Estimates, from a fitted model

Columns: ML-estimated bandgap [eV]; ML-estimated atomic volume Ω [Å³]; ML-estimated Debye temperature [kelvins]
Cs2Ge3HgS8 is 2.92 28.0 180
cubic Fe$_{0.25}$Hg$_{0.75}$Cr$_{2}$Se$_{4}$ (#227) is 0.72 21.7 210
Na$_{4}$Se$_{15}$Zr$_{3}$ is 1.71 25.2 200
SmZnP$_{0.1}$As$_{0.9}$O is 1.89 17.91 320
CoBrCl is 3.66 23.6 170
K$_{0.07}$Cs$_{0.93}$Cl is 8.01 36.2 170
Eu3Sm4S9 is 1.63 24.7 270
FeCl$_{2.82}$Br$_{0.18}$ is 2.13 23.7 210
Ba$_{5}$Ga$_{3}$Se$_{0.4}$O$_{8.6}$F is 3.94 17.68 310
trigonal HfS$_{1.91}$Te$_{0.09}$ (#164) is 1.58 22.9 230
HfGa2GeS6 (Fdd2) is 2.13 22.5 250
NdFe4F12 (Im-3) is 3.37 12.74 370
KCa2BCl1.96Br0.04O3 is 6.79 20.4 310
Al$_{0.4}$Ga$_{0.6}$As is 1.94 22.6 350
AsCd$_{4}$InS$_{10}$Zn$_{2}$ is 2.44 23.0 240
Ba2GdInTe4.8O0.2 is 1.43 35.0 170
BeCe$_{6}$F$_{14}$S$_{3}$ is 3.55 15.35 340
Cd$_{0.7}$Zn$_{0.3}$S is 2.68 23.4 250
Al$_{2}$BaSe$_{4}$ is 4.19 28.5 230
CaF$_{6}$LiSc is 9.80 12.14 470
Na$_{2}$Se$_{4}$SiZn is 3.00 23.8 220
SrMgGe1.7Si0.3O6 is 5.27 12.61 470
LiTe$_{2}$V is 0.33 22.3 210
orthorhombic ordered Ba$_{0.75}$Ca$_{0.25}$O (#61) is 4.39 19.47 310
KLuO$_{6}$Ti$_{2}$ is 3.27 11.72 530
Sb$_{1.2}$Ga$_{0.8}$O$_{3}$ is 3.52 15.06 300
ZnIn$_{2}$Se$_{2.84}$Te$_{1.16}$ is 1.73 28.6 200
Ca$_{2}$O$_{15}$P$_{2}$Se$_{3}$ is 5.25 13.31 380
Ca$_{2}$Co$_{2}$LiN$_{3}$ is 0.68 13.91 430
Ge$_{0.2}$Sn$_{0.8}$Se is 0.90 26.1 190
Fe$_{2}$I$_{5}$Pb$_{4}$S$_{4}$ is 1.44 30.2 130
Cs$_{2}$MgSe$_{8}$Si$_{3}$ is 2.90 30.3 160